Output of a DFT surrogate for materials that may not exist (not simulated directly)

According to ML-r²SCAN, RuClF (P4/nmm) (at 300 K) has a median lifetime (heat carriers) of 12 ps. At the ML-r²SCAN+rVV10 level, MgInAlSe4 (I-4) (at 300 K) shows a median lifetime (heat carriers) of 38 ps.